Estimates from a network trained on simulations for real and hypothetical materials (not calculations)

Ag4InSr5 [P4mm, No. 99]
functional: ML-r²SCAN
total density of states (TDOS) at EF: 0.7 per eV per atom

AlCo2Si2Sr [C2/m, No. 12]
functional: ML-r²SCAN
total density of states (TDOS) at EF: 0.39 per eV per atom

Bi10Sb4Sn3Sr2 [P21/m, No. 11]
functional: ML-r²SCAN+rVV10
total density of states (TDOS) at EF: 0.30 per eV per atom

InRh14Sn6Te4Ti4 [P4/mmm, No. 123]
functional: ML-r²SCAN
total density of states (TDOS) at EF: 0.45 per eV per atom

LiAuAl [F-43m]
functional: ML-r²SCAN
total density of states (TDOS) at EF: 0.36 per eV per atom

Ge4MnSi2 [P4/mbm]
functional: ML-r²SCAN
total density of states (TDOS) at EF: 0.24 per eV per atom

Bi5In3O [I4/mcm]
functional: ML-r²SCAN
total density of states (TDOS) at EF: 0.35 per eV per atom

Sc2Zn3Pd2 [C2/m]
functional: ML-r²SCAN
total density of states (TDOS) at EF: 0.52 per eV per atom

Al21Ge8NiTe6 [Cm, No. 8]
functional: ML-r²SCAN
total density of states (TDOS) at EF: 0.14 per eV per atom

MgNSc3 [Pm, No. 6]
functional: ML-r²SCAN
total density of states (TDOS) at EF: 0.6 per eV per atom

Se3SiY4 [Pm-3m, No. 221]
functional: ML-r²SCAN
total density of states (TDOS) at EF: 0.32 per eV per atom

PrZrIn2Sn2Pt [P-6m2]
functional: ML-r²SCAN
total density of states (TDOS) at EF: 0.40 per eV per atom